Surrogate-model predictions

hafnium dihydride (101) [I4/mmm] grown on germanium dioxide (100) [P4_2/mnm] was studied in estimated r²SCAN+rVV10 (remark: this method failed a lab check: work of separation), where its W_sep equals 2.34 J m⁻².

Pm-3m CuAu3(100) on I-4m2 KGa3(112) was studied in estimated r²SCAN+rVV10 (remark: this method failed a lab check: work of separation), where its W_sep equals 2.09 J m⁻².

Nb3Si(100) [P4_2/n] grown on lithium chloride (100) [Fm-3m] was studied in estimated r²SCAN+rVV10 (remark: this method failed a lab check: work of separation), where its W_sep equals 0.71 J m⁻².

lead(110) [Fm-3m] grown on Ti3InN(110) [Pm-3m] was studied in estimated r²SCAN+rVV10, where its W_sep equals 2.48 J m⁻².

trititanium aluminide (0001) [P6_3/mmc] grown on barium zirconate (100) [Pm-3m] was studied in estimated r²SCAN+rVV10 (remark: this method failed a lab check: work of separation), where its W_sep equals 1.95 J m⁻².

Fd-3m Pd13Te3(100) on Fm-3m ErSb(100) was studied in estimated r²SCAN+rVV10, where its W_sep equals 2.39 J m⁻².

tungsten mononitride (10-10) [P-6m2] grown on copper indium oxide (11-20) [R-3m] was studied in estimated r²SCAN+rVV10 (remark: this method failed a lab check: work of separation), where its W_sep equals 1 J m⁻².

Within estimated r²SCAN+rVV10, I4/mcm Zr2Ni(110) on Pm-3m YAg(111) is found to have a W_sep of 3.31 J m⁻².

Within estimated r²SCAN+rVV10, scandium monosulfide (100) [Fm-3m] grown on Cs2HgO2(110) [I4/mmm] (remark: this method failed a lab check: work of separation) is found to have a W_sep of 1.27 J m⁻².

Fm-3m Au(111) on R-3m Bi(01-12) was studied in estimated r²SCAN+rVV10, where its W_sep equals 1.37 J m⁻².

silicon ditelluride (0001) [P-3m1] grown on cesium(110) [Im-3m] was studied in estimated r²SCAN+rVV10, where its W_sep equals 0.92 J m⁻².

NbPd3(101) [I4/mmm] grown on Nb3B2(100) [P4/mbm] was studied in estimated r²SCAN+rVV10, where its W_sep equals 5.29 J m⁻².